Rh2Sn on ZnO(10-10) / ML-r2SCAN / interface energy: 1.19 J/m2
AlGaAs2 (001)–CrB interface / ML-r2SCAN / interface energy: 2.31 J/m2